Estimates, from a fitted model

# ML-estimated fundamental gap [eV]; ML-estimated highest phonon frequency [cm⁻¹]; ML-estimated Debye temperature Θ_D [K]
PdCs2Se10, 1.43 284 143
Cs2AgSbBr5.88Cl0.12, 2.20 193 141
In0.06Ga0.94As, 1.32 271 333
CuAl0.3Ga0.7Te2, 1.46 306 227
Ba2TiCu4O8, 1.23 676 357
Rh4InAgO8, 1.54 666 338
MnCdP2N4, 2.94 1084 493
C8H5NiTe0.06S4.94, 1.69 3391 254
Yb0.3Ga1.7O3, 4.08 782 513
Cu0.1Ag0.9InTe2, 0.97 177 162
NdLa0.6Sc0.4O3, 5.17 637 432
NdK3As2O8, 5.19 886 344
CrCsP2O7, 3.20 1206 414
Ag3Ca3Ni2Se11Y3, 1.17 243 228
PbAsSe3, 1.19 260 165
Sr4O4Se2S, 2.29 743 281
AgHgBrO, 2.22 535 113
KZnSbS3, 2.30 369 207
Mg3LaP3, 1.12 343 398
KCe5N2F10, 3.08 594 336
NaIn0.99Al0.01Br4O12, 4.81 885 238
FeTe2FO5, 2.49 824 305
Cu2IrBa2Se5, 0.83 219 192
Rb2AgBiI4.89Br1.11 (Fm-3m, no. 225), 1.93 157 122
Eu0.95Dy0.05O, 1.03 255 343
Ba3OsO6, 0.58 734 270
CaNa3Ge7N11, 3.38 887 554
AlAgSSe, 2.88 433 235
SiAg2S3, 2.77 580 221
GaGeTe3, 0.95 300 181
PbBr4, 2.12 225 102
NiC0.95Si0.05O3 (R-3c, no. 167), 4.31 1459 630